Machine-learning estimates, not calculations

estimated HSE06 predicts that Sb on Ga's site next to interstitial K in wurtzite GaN in P63mc has a binding energy (positive if they attract) (Sb_Ga(+2) + K_i(+1) + 2 e⁻ → Sb_Ga–K_i(+1)) of -0.23 eV.